Machine-learning estimates, not calculations

Task: estimate the surrogate r2SCAN+rVV10 result for trigonal BeF<sub>2</sub>(10-11) covered by tetragonal MoSi<sub>2</sub>(001) (remark: this method failed a lab check: work of separation).
Answer: work of interfacial separation 0.99 J m⁻²

Q: What does surrogate r2SCAN+rVV10 give for Pm-3m ZrRu(100) on C2/m Pt3Si(11-1)?
A: The work of interfacial separation is 4.64 J m⁻².

Task: estimate the surrogate r2SCAN+rVV10 result for rhombohedral SrCN<sub>2</sub>(01-12) covered by perovskite NdGaO<sub>3</sub>(001).
Answer: work of interfacial separation 1.47 J m⁻²

Task: estimate the surrogate r2SCAN+rVV10 result for Pm-3m TbMg(110) on Cmcm Ta3N5(001) (remark: this method failed a lab check: work of separation).
Answer: work of interfacial separation 2.75 J m⁻²

Task: estimate the surrogate r2SCAN+rVV10 result for cubic Co<sub>2</sub>MnGa(111) covered by hexagonal Zr<sub>3</sub>Al<sub>3</sub>C<sub>5</sub>(0001).
Answer: work of interfacial separation 3.75 J m⁻²

Q: What does surrogate r2SCAN+rVV10 give for I4/mcm W5Si3(100) on Fm-3m RbH(100) (remark: this method failed a lab check: work of separation)?
A: The work of interfacial separation is 1.38 J m⁻².

Task: estimate the surrogate r2SCAN+rVV10 result for tetragonal RbAlF<sub>4</sub>(111) covered by orthorhombic V<sub>6</sub>Si<sub>5</sub>(010) (remark: this method failed a lab check: work of separation).
Answer: work of interfacial separation 0.79 J m⁻²

Task: estimate the surrogate r2SCAN+rVV10 result for P4/mbm Hf3Si2(110) on P42/mnm MoO2(101).
Answer: work of interfacial separation 3.95 J m⁻²

Task: estimate the surrogate r2SCAN+rVV10 result for cubic SrSe(100) covered by rutile-type RuO<sub>2</sub>(101) (remark: this method failed a lab check: work of separation).
Answer: work of interfacial separation 1.06 J m⁻²

Q: What does surrogate r2SCAN+rVV10 give for P-421c Pd4Se(100) on Cmcm TlI(010) (remark: this method failed a lab check: work of separation)?
A: The work of interfacial separation is 1.27 J m⁻².

Task: estimate the surrogate r2SCAN+rVV10 result for cubic LaNi<sub>2</sub>(111) covered by tetragonal MoSi<sub>2</sub>(110).
Answer: work of interfacial separation 2.75 J m⁻²

Q: What does surrogate r2SCAN+rVV10 give for P42/nmc ZrO2(001) on P43212 ZnP2(001)?
A: The work of interfacial separation is 0.76 J m⁻².

Task: estimate the surrogate r2SCAN+rVV10 result for cubic Cs2PtCl6(111)/trigonal SrMg2N2(0001).
Answer: work of interfacial separation 0.59 J m⁻²

Task: estimate the surrogate r2SCAN+rVV10 result for trigonal BaMg<sub>2</sub>Sb<sub>2</sub>(10-11) covered by MAX-phase Zr<sub>2</sub>InN(0001) (remark: this method failed a lab check: work of separation).
Answer: work of interfacial separation 1.53 J m⁻²

Q: What does surrogate r2SCAN+rVV10 give for P63/mmc Zn(0001) on Fd-3m Pd13Te3(111)?
A: The work of interfacial separation is 2.93 J m⁻².

Q: What does surrogate r2SCAN+rVV10 give for P63/mmc AlTi4N3(0001) on Fm-3m Mg2Si(110) (remark: this method failed a lab check: work of separation)?
A: The work of interfacial separation is 2.88 J m⁻².

Q: What does surrogate r2SCAN+rVV10 give for tetragonal Ba<sub>2</sub>Nb<sub>5</sub>O<sub>9</sub>(001) covered by α-Co<sub>2</sub>Si(001)?
A: The work of interfacial separation is 1.76 J m⁻².

Q: What does surrogate r2SCAN+rVV10 give for rhombohedral TlBiS<sub>2</sub>(10-14) covered by face-centered cubic Ag(110) (remark: this method failed a lab check: work of separation)?
A: The work of interfacial separation is 1.12 J m⁻².

Q: What does surrogate r2SCAN+rVV10 give for hexagonal Pd<sub>2</sub>Ge(10-10) covered by L12 Ni<sub>3</sub>Si(100)?
A: The work of interfacial separation is 4.07 J m⁻².

Task: estimate the surrogate r2SCAN+rVV10 result for tetragonal AlInP<sub>2</sub>(112) [zincblende (110)] covered by tetragonal PrOI(001).
Answer: work of interfacial separation 0.22 J m⁻²

Q: What does surrogate r2SCAN+rVV10 give for tetragonal Cu<sub>2</sub>ZnGeSe<sub>4</sub>(101) covered by orthorhombic RuB<sub>2</sub>(001) (remark: this method failed a lab check: work of separation)?
A: The work of interfacial separation is 2.05 J m⁻².

Task: estimate the surrogate r2SCAN+rVV10 result for cubic BaO(100) covered by cubic RuAl(100) (remark: this method failed a lab check: work of separation).
Answer: work of interfacial separation 1.52 J m⁻²

Q: What does surrogate r2SCAN+rVV10 give for tetragonal Y<sub>2</sub>BiO<sub>2</sub>(001) covered by cubic Co<sub>2</sub>MnGa(110)?
A: The work of interfacial separation is 2.7 J m⁻².

Q: What does surrogate r2SCAN+rVV10 give for Ccce AuSn4(001) on Fm-3m Rh(111)?
A: The work of interfacial separation is 2.73 J m⁻².

Q: What does surrogate r2SCAN+rVV10 give for R-3m Sb2Te2Se(0001) on P42/mnm GeO2(100)?
A: The work of interfacial separation is 0.24 J m⁻².

Task: estimate the surrogate r2SCAN+rVV10 result for face-centered cubic Ac(100) covered by orthorhombic TaNi<sub>3</sub>(001).
Answer: work of interfacial separation 3.26 J m⁻²

Q: What does surrogate r2SCAN+rVV10 give for cubic SrTl(110) covered by tetragonal BaNb<sub>7</sub>O<sub>9</sub>(001)?
A: The work of interfacial separation is 1.4 J m⁻².

Q: What does surrogate r2SCAN+rVV10 give for I-42d SiO2(001) on Pnma SrGd2O4(001)?
A: The work of interfacial separation is 2.1 J m⁻².

Q: What does surrogate r2SCAN+rVV10 give for polar orthorhombic ZrO<sub>2</sub>(100) covered by body-centered cubic Nb(100) (remark: this method failed a lab check: work of separation)?
A: The work of interfacial separation is 2.37 J m⁻².

Q: What does surrogate r2SCAN+rVV10 give for CsCl-type HoMg(110) covered by cubic HfB<sub>12</sub>(110)?
A: The work of interfacial separation is 4.08 J m⁻².

Task: estimate the surrogate r2SCAN+rVV10 result for β-BiF<sub>3</sub>(010) covered by monoclinic Y<sub>2</sub>GeO<sub>5</sub>(10-1).
Answer: work of interfacial separation 1.07 J m⁻²

Q: What does surrogate r2SCAN+rVV10 give for Fm-3m Cu(100) on I4/mmm Sr4P2O(110) (remark: this method failed a lab check: work of separation)?
A: The work of interfacial separation is 0.98 J m⁻².